Machine-learning estimates, not calculations

zinc-blende ZnS, interstitially diffusing Pt in charge state 0 by ML-predicted r2SCAN => kinetic barrier to long-range diffusion 0.8 eV